# Values estimated by a neural network for real and hypothetical materials

amorphous Ni70Al24Y6 oxide | ML-r2SCAN with HSE06's shift (remark: a learned potential made the glass; this method failed a lab check) | real part of the refractive index at 633 nm 1.936
Al₀.₅₁Si₀.₂₉Hf₀.₂O₁.₇₄₅ glass | ML-r2SCAN with HSE06's shift (remark: a learned potential made the glass; this method failed a lab check) | real part of the refractive index at 633 nm 1.709
Ga₀.₅Sn₀.₂₈Zn₀.₂₂O₁.₅₃ glass | ML-r2SCAN with HSE06's shift (remark: a learned potential made the glass; this method failed a lab check) | real part of the refractive index at 633 nm 1.979
Ta₀.₆₅Ge₀.₂₄In₀.₁₁O₂.₂₇ glass | ML-r2SCAN with HSE06's shift (remark: a learned potential made the glass; this method failed a lab check) | real part of the refractive index at 633 nm 1.995
zinc boron oxynitride glass (B/(Zn+B) = 0.07, N/(N+O) = 0.16) | ML-r2SCAN with HSE06's shift (remark: a learned potential made the glass; this method failed a lab check) | real part of the refractive index at 633 nm 2.132
In₀.₈Ge₀.₁₄Zn₀.₀₆O₁.₅₄ glass | ML-r2SCAN with HSE06's shift (remark: a learned potential made the glass; this method failed a lab check) | real part of the refractive index at 633 nm 2.090
Hf₀.₇₈Ta₀.₂₂O₂.₁₁ glass | ML-r2SCAN with HSE06's shift (remark: a learned potential made the glass; this method failed a lab check) | real part of the refractive index at 633 nm 2.111
silicon lanthanum oxynitride glass (La/(Si+La) = 0.09, N/(N+O) = 0.83) | ML-r2SCAN with HSE06's shift (remark: a learned potential made the glass; this method failed a lab check) | real part of the refractive index at 633 nm 2.005
La₀.₆₂Zr₀.₂₅Y₀.₀₉Si₀.₀₄O₁.₆₄₅ glass | ML-r2SCAN with HSE06's shift (remark: a learned potential made the glass; this method failed a lab check) | real part of the refractive index at 633 nm 2.068
melt-quenched amorphous (SnO2)0.406(SiO2)0.396(ZnO)0.156(In2O3)0.042 | ML-r2SCAN with HSE06's shift (remark: a learned potential made the glass; this method failed a lab check) | real part of the refractive index at 633 nm 1.813
silicon zirconium oxynitride glass (Zr/(Si+Zr) = 0.1, N/(N+O) = 0.45) | ML-r2SCAN with HSE06's shift (remark: a learned potential made the glass; this method failed a lab check) | real part of the refractive index at 633 nm 1.820
Zr₀.₇₁Y₀.₂₄La₀.₀₅O₁.₈₅₅ glass | ML-r2SCAN with HSE06's shift (remark: a learned potential made the glass; this method failed a lab check) | real part of the refractive index at 633 nm 2.133